A fitted model's guesses for real and hypothetical materials.

Compound & Symmetry & Case & Functional & Remark & Result \\
\hline
a-SiO$_2$/a-HfO$_2$ heterostructure with a ternary oxide interlayer of 50 cation% Eu and 50 cation% Ga & - & - & ML-r2SCAN meta-GGA & a learned potential made the glass; this method failed a lab check; the HfO2 is largely crystalline & V$_{th}$ shift -0.220 V \\
(10-10) Nb$_3$C$_2$As surface & P6$_3$/mmc, #194 & - & ML-RPBE & - & adsorption energy of atomic oxygen at the GGA-RPBE level -0.57 eV \\
amorphous Ga73Mg27 oxide & - & - & ML-r2SCAN+rVV10 & a learned potential made the glass & density (d) 4.70 g/cm3 \\
IrSi on ZnS(001) & - & - & ML-r2SCAN meta-GGA & - & interfacial energy σ 1.75 J/m2 \\
Zn3Al2S6 & C2 & (201) surface, from the bulk band edges & ML-r2SCAN meta-GGA & - & valence band maximum below the vacuum level 6.67 eV \\
Pd & - & isolated Fe impurity & ML-r2SCAN meta-GGA & - & E$_{sol}$ relative to the pure solute element -0.81 eV \\
Ga-Pt-Ir compound GaPt$_3$Ir & P4/m, #83 & (210) surface & ML-r2SCAN meta-GGA & - & E$_{vac}$ − E$_F$ 5.15 eV \\
sodium indium oxide Na$_5$InO$_4$ & I222, #23 & - & ML-r2SCAN+rVV10 & - & B$_0$ 55 GPa \\
Ir-Rh-Pt compound Ir$_4$RhPt$_3$ & I-43d, #220 & - & ML-r2SCAN meta-GGA & - & plasma energy ħω_p 6.93 eV \\
crystalline TiW on amorphous ZrO2 & - & - & ML-r2SCAN meta-GGA & a learned potential made the glass & rigid work of separation 4.10 J/m2 \\
Sc-Y-Mg-Ni compound Sc$_2$YMgNi & P4/mmm, #123 & - & ML-r2SCAN meta-GGA & - & plasma energy ħω_p 2.91 eV \\
ScPt/In$_2$AsP(110) contact & - & - & ML-r2SCAN with HSE06 band edges & this method failed a lab check & n-type barrier height -0.20 eV \\
glassy hafnium-indium-selenium-sulfur (22 at.% Hf, 9 at.% In, 29 at.% Se and 40 at.% S) & - & - & ML-r2SCAN+rVV10 & a learned potential made the glass & formation energy per atom -1.17 eV atom⁻¹ \\
La5Te4S & I4/m & - & ML-r2SCAN+rVV10 & - & enthalpy of formation -1.93 eV atom⁻¹ \\
β-Al0.75In0.25GaO3/β-Al1.25In0.25Ga0.5O3 on β-Al1.25Ga0.75O3(010) & - & - & an ML model of a dielectric-dependent hybrid + spin-orbit coupling & this method failed a lab check & barrier height for holes going from β-Al$_{0.75}$In$_{0.25}$GaO$_3$ to β-Al$_{1.25}$In$_{0.25}$Ga$_{0.5}$O$_3$ 0.20 eV \\
glassy Si$_{26.4}$Ta$_{6.8}$Al$_{2.5}$O$_{46.3}$N$_{18}$ & - & - & ML-HSE06 hybrid DFT & a learned potential made the glass & estimated bandgap with tail states 3.51 eV \\
Y-Cu-W compound Y$_2$Cu$_3$W$_5$ & Ibam, #72 & (101) surface & ML-r2SCAN meta-GGA & - & surface energy 2.18 J/m2 \\
(110) Tl$_2$Cd$_2$AsCl surface & C2/c, #15 & - & ML-r2SCAN+rVV10 & - & surface energy 0.37 J/m2 \\
ScGe on AlSb(001) & - & - & ML-r2SCAN meta-GGA & - & interfacial energy σ 0.42 J/m2 \\
Ga$_3$Ca$_6$SiAs$_8$ & C2/c, #15 & for T = 300 K & ML-r2SCAN meta-GGA & - & k$_L$ (no isotope scattering) 1.34 W/m-K \\
barium zirconium oxide Ba$_2$Zr$_3$O$_8$ & C2/m, #12 & - & ML-r2SCAN meta-GGA & - & isotopically pure average lattice thermal conductivity at room temperature (r2SCAN, BTE) 4.7 W/m-K \\
Cs2Ag2ZnBi2 & C2/m & Zn migration by the interstitial mechanism, charge: 2, path: the easiest & ML-HSE06 on a learned potential's paths & - & E$_m$ 0.44 eV \\
Si(111) (Fd-3m) with a BaCu$_2$Se$_2$(001) (Pnma) overlayer, fit 2 & - & - & ML-r2SCAN+rVV10 & this method failed a lab check & work of separation 2.15 J/m2 \\
Sr$_{0.5}$Pb$_{0.5}$Zr$_{0.75}$Hf$_{0.25}$O$_3$/BaHf$_{0.5}$Sn$_{0.5}$O$_3$ heterojunction (substrate: GdScO$_3$(001)) & - & - & an ML model of a dielectric-dependent hybrid + spin-orbit coupling & this method failed a lab check & barrier height for holes going from Sr$_{0.5}$Pb$_{0.5}$Zr$_{0.75}$Hf$_{0.25}$O$_3$ to BaHf$_{0.5}$Sn$_{0.5}$O$_3$ 1.43 eV \\